## Zn2FeB3O8 (R-3m), (01-15) surface, from the bulk band edges
ML-r²SCAN+U results
VBM depth below vacuum: 7.5 eV

## GaInAl2Se6 (100) (Pnma), from the bulk band edges
ML-HSE06 hybrid DFT results
VBM depth below vacuum: 6.7 eV